Surrogate-model predictions

Task: estimate the ML-predicted HSE06 result for the V_O–S_O pair in monoclinic zirconium oxide (space group P21/c, no. 14).
Answer: E_bind (positive = bound) for S_O^{4+} + V_O^{2+} ⇌ (S_O-V_O)^{6+} -0.65 eV

Q: What does estimated HSE06 give for Fe on Al's site next to Ge on Al's site in wurtzite AlN (space group P63mc)?
A: The E_bind (positive = bound) for neutral defects is 2.46 eV.

Q: What does ML-estimated HSE06 give for Mn on Ga's site next to Na on Ga's site in wurtzite GaN (space group P63mc)?
A: The E_bind (positive = bound) for neutral defects is 1.83 eV.

Task: estimate the estimated HSE06 result for the Zr_Zn–Y_Zn pair in zincite (zinc(II) oxide).
Answer: E_bind (positive = bound) for Y_Zn^{1+} + Zr_Zn^{2+} + e⁻ ⇌ (Y_Zn-Zr_Zn)^{2+} -0.53 eV

Task: estimate the ML-predicted HSE06 result for the O_i–Cu_i pair in diamond cubic silicon.
Answer: E_bind (positive = bound) for n-type limit, EF = Ec 0.24 eV

Task: estimate the estimated HSE06 result for the Cu_i–B_Al pair in sapphire (aluminium oxide).
Answer: E_bind (positive = bound) for p-type limit, EF = Ev -0.2 eV

Q: What does ML-HSE06 give for the N_O–Mo_Ga pair in beta-gallia (space group C2/m, no. 12)?
A: The E_bind (positive = bound) for Mo_Ga^{3+} + N_O^{1+} ⇌ (Mo_Ga-N_O)^{4+} is -0.82 eV.

Q: What does ML-HSE06 give for the Cu_i–Co_i pair in monoclinic hafnium dioxide?
A: The E_bind (positive = bound) for neutral defects is 0.69 eV.

Task: estimate the surrogate HSE06 result for the N_C–Cl_C pair in 3C-silicon carbide.
Answer: E_bind (positive = bound) for Cl_C^{1+} + N_C^{1+} ⇌ (Cl_C-N_C)^{2+} -0.22 eV

Q: What does ML-estimated HSE06 give for Bi on Ge's site next to interstitial Na in diamond-cubic Ge (space group Fd-3m)?
A: The E_bind (positive = bound) for neutral defects is 0.08 eV.

Q: What does ML-predicted HSE06 give for Al on Si's site next to Se on O's site in alpha-quartz SiO2 (space group P3221)?
A: The E_bind (positive = bound) for Al_Si^{1-} + Se_O^{0} ⇌ (Al_Si-Se_O)^{1-} is 0.15 eV.

Task: estimate the ML-estimated HSE06 result for Mn on In's site next to a vacancy of O in bixbyite In2O3 (space group Ia-3).
Answer: E_bind (positive = bound) for neutral defects 0.29 eV